Estimates, from a fitted model

For each compound: ML-estimated Debye temperature [kelvin]; ML-estimated volume per atom [Å³]
ZrSiRh2: 347 14.94
ScHoGe: 321 22.7
PdMnSi: 343 14.27
Ru2CeP2: 353 16.44
Co2Ba (No. 227): 177 19.91
TiAgCsTe3: 139 32.2
LaP3: 314 21.5
LaSn2Co2: 293 20.2
Nb0.721Zr0.309S2: 294 19.92
ZrAs1.4Se0.2O0.3: 356 18.31
Ti0.54Re0.46: 354 15.31
Co3SiTe2: 275 16.85
manganese disilicide: 729 12.21
Fe4MnB2As: 495 10.34
Fe2Al9Sc (No. 191): 554 15.31
Mn2Yb: 260 18.07
Mn0.1Nb0.9: 286 17.44
Hf4Ba2O (No. 227): 177 25.5
Er2Fe3Si5: 444 14.77
Ca1.8Co0.2Mn3O8: 538 11.32
CuLuGe: 330 17.74
Ba0.85Ir4As11.4La0.6: 308 19.29
Ag0.97Au0.03: 224 17.07
La3Rh3.6Ir0.4Sn13 (No. 223): 248 23.2